Rough figures, taken from calculations and perturbed at random.

The hole Schottky barrier for Pbcn W2C(101) on F-43m TbNiSb(110) (remark: this method failed a lab check: a barrier's change between two metals on one substrate; 4f levels left out), according to approximate r2SCAN+rVV10 with HSE06 band edges, is 0.26 eV.
The short answer is that the approximate r2SCAN three-dimensional diffusion barrier (upper limit) for vacancy-mediated Hf diffusion on the Al sublattice in Al2O3 (aluminum oxide) (C2/m, θ-phase, q=-2) is about 3.28 eV.
Evaluating the (+/0) defect level above the top of the valence band for interstitial O in monoclinic HfO2 (P21/c) with approximate PBE0 gives about 1.59 eV.
As for a F atom occupying an O lattice site next to a N atom occupying an O lattice site in monoclinic hafnia (P21/c), the lowest energy found at a separation of 4.72 Å relative to the nearest-neighbor pair (charge state 0) with approximate r2SCAN comes out at 0.2 eV.
Note on the interface between Al3Sc (111) and rock salt-structured titanium carbide (001): W_sep with approximate r2SCAN+rVV10 is about 2.31 J m-2.
Within the approximate r2SCAN+rVV10 with HSE06 band edges approximation, the band offset VBM(film) − VBM(substrate) for strontium disulfide (112) on a bismuth oxyselenide (103) substrate takes the value 0.68 eV.
Property: pairing energy for (N_O–Y_Zr)^+ formed from N_O^2+ + Y_Zr^- (> 0 is attractive); system: N on O's site next to Y on Zr's site in monoclinic ZrO2 (P21/c); approximate HSE06 value: about 0.59 eV.
For lead selenide (111) on a hexagonal boron nitride (0001) substrate, we find the approximate r2SCAN+rVV10 with HSE06 band edges band offset VBM(film) − VBM(substrate) to be about 3.00 eV.
Checked the approximate r2SCAN interfacial segregation energy relative to bulk Si0.5Ge0.5 for Bi in place of Ge or Si at the interface of Si0.5Ge0.5 on Si(111) (0.65×10¹⁴ per cm²) (remark: the alloy is an ordered stand-in) and got about -0.02 eV.
Property: E_mig for 3D diffusion; system: Ti interstitial migration in ZnSe (zinc(II) selenide) (F-43m, zinc-blende, q=+1, unpaired electrons: 3) (remark: The search reached its limit of time before it had tried every likely hop, so a lower path is likelier than usual; If the spin changes on the way, to 1 unpaired electrons, the barrier in r2SCAN could be as low as 1.28 eV); approximate HSE06 value: 1.9 eV.
The approximate HSE06+SOC data give the segregation energy relative to the bulk for Si-site P at the junction of amorphous Co0.50Si0.50 with Si (sample no. 1, layer 1, site no. 3, local environment: 4 Co, 2 Si) as -1.1 eV.
